# Predictions of a model fitted to DFT (not calculations)

## fcc Ge, (110) slab
ML-r2SCAN results
work function: 4.69 eV

## Be12H30I4N2 in C2/m, No. 12
ML-r2SCAN+rVV10 results
hole mass: 2.88 m_e

## Lu6In2O in Fm-3m, No. 225
ML-PBEsol results
shear modulus: 37.3 GPa

## TiZn2S2O2 in Pma2, No. 28
ML-HSE06 results
estimated band gap: 2.92 eV

## Ba6RuCr in I4_1/amd, No. 141, (102) slab
ML-r2SCAN results
surface energy: 0.33 J/m²

## Sc2GeSe in R-3m, No. 166, (02-21) slab
ML-r2SCAN+rVV10 results
work function: 4.22 eV

## largely disordered Pt3Sr/amorphous zirconia interface
ML-r2SCAN results
remark: a learned potential made the glass; this method failed a lab check
effective work function: 4.21 eV

## Li3Cu3Bi2O8 in P6_3/m, No. 176
ML-evGW0 results
estimated band gap: 1.21 eV

## CrPt2Al4 in R-3m, No. 166, (0001) slab
ML-r2SCAN results
surface energy: 1.56 J/m²

## Mg3Al2Si3O12 in Ia-3d, Cu on Mg's site
ML-DD-RSH-CAM results
remark: further charges may be stable
transition level above valence band (0/-1): 5.58 eV

## Al18.6P15.3O66.1 glass
ML-r2SCAN+rVV10 results
remark: a learned potential made the glass
density: 2.63 g/cm³

## CaMg3Pd4 in P4/mmm, (201) surface
ML-r2SCAN results
adsorption energy of HCOO by r2SCAN: -3.03 eV

## SiSeS in C2/m, Mn on Si's site, in the growth that favours it most
ML-r2SCAN+rVV10 with HSE06 band edges results
remark: further charges may be stable
formation energy with Fermi level in mid gap: 1.25 eV

## cubic sodium bromide (100)/rhombohedral RbHoO2(10-14) junction, fit 3
ML-r2SCAN+rVV10 with HSE06 band edges results
remark: 4f levels left out
valence offset (film less substrate): -1.17 eV

## LiCoC4O4 in P-43m
ML-r2SCANh results
remark: without LO-TO splitting
highest zone-center phonon: 2051 cm⁻¹

## amorphous BaInO2/gallium nitride gate stack
ML-r2SCAN with hybrid band edges results
remark: a learned potential made the glass; this method failed a lab check
electron barrier: -0.14 eV

## Hf–B–O–N glass (33.6 at.% Hf, 5 at.% B, 34.3 at.% O and 27 at.% N)
ML-r2SCAN+rVV10 results
remark: a learned potential made the glass
Young's modulus: 157 GPa

## amorphous Te25Se75
ML-r2SCAN+D3 results
remark: a learned potential made the glass
formation energy: 0.09 eV/atom

## La12.4Ti11Hf7.8Zr4.2O64.6 glass
ML-r2SCAN results
remark: a learned potential made the glass
static dielectric constant: 23.5

## InHf2Pd in Fm-3m, No. 225
ML-r2SCAN results
bulk modulus: 132 GPa

## NaNbSeS in P6_3mc, No. 186
ML-r2SCAN+rVV10 results
electron effective mass: 0.59 electron masses

## LiSnAs in R-3m, No. 166
ML-r2SCAN results
estimated band gap: 0.00 eV

## Cu2CrSiSb2Se2 in C2, No. 5, neutral V_Sb, Sb-rich conditions
ML-r2SCAN results
formation energy: 1.41 eV

## AgTa(AsO4)2 in P-3m1, No. 164
ML-r2SCANh results
remark: without LO-TO splitting
highest zone-center phonon: 1071 cm⁻¹